Surrogate-model predictions

crystal	system	method	pairing energy for E_F = E_v + E_g/2 (isolated defects minus complex) [eV]
baddeleyite-type HfO2	Ta–Ti defect pair (TaHf–TiHf)	surrogate HSE	0.08